β-Ga₂O₃(100) covered by Os was studied in ML-r2SCAN meta-GGA, where its specific interfacial energy equals 3.5 J/m^2.
Within ML-r2SCAN meta-GGA, La on ZnTe(001) is found to have a specific interfacial energy of -3.5 J/m^2.
β-Ga₂O₃(2̄01) covered by V₃Si was studied in ML-r2SCAN meta-GGA, where its specific interfacial energy equals -0.7 J/m^2.
La3Se4 on Cd2SeTe(001) was studied in ML-r2SCAN meta-GGA, where its specific interfacial energy equals 0.0 J/m^2.
Within ML-r2SCAN meta-GGA, Si(110) covered by Sc₅Si₃, with Be segregated at the interface is found to have a specific interfacial energy of 0.6 J/m^2.
Within ML-r2SCAN meta-GGA, GaAs(110) covered by TiN is found to have a specific interfacial energy of 1.9 J/m^2.
Within ML-r2SCAN meta-GGA, β-Ga₂O₃(100) covered by LaRh₂ is found to have a specific interfacial energy of -1.9 J/m^2.
ReO3 on AlSb(110) was studied in ML-r2SCAN meta-GGA, where its specific interfacial energy equals -3.6 J/m^2.
Within ML-r2SCAN meta-GGA, InGaAs₂(001) covered by NiBi₂ is found to have a specific interfacial energy of 0.5 J/m^2.
CdSe(0001) covered by MgEr was studied in ML-r2SCAN meta-GGA, where its specific interfacial energy equals -2.0 J/m^2.
Within ML-r2SCAN meta-GGA, InGaAs₂(110) covered by NbGa₃ is found to have a specific interfacial energy of 1.1 J/m^2.
Within ML-r2SCAN meta-GGA, diamond(111) covered by Ca₅Au₃ is found to have a specific interfacial energy of 3.4 J/m^2.
Within ML-r2SCAN meta-GGA, GaSb(110) covered by Au is found to have a specific interfacial energy of 0.4 J/m^2.
AlGaN₂(0001) covered by PdGa was studied in ML-r2SCAN meta-GGA, where its specific interfacial energy equals 1.6 J/m^2.
YRh5 on 4H-SiC(000-1) was studied in ML-r2SCAN meta-GGA, where its specific interfacial energy equals -0.5 J/m^2.
V3Ge on CdTe(110) was studied in ML-r2SCAN meta-GGA, where its specific interfacial energy equals 1.2 J/m^2.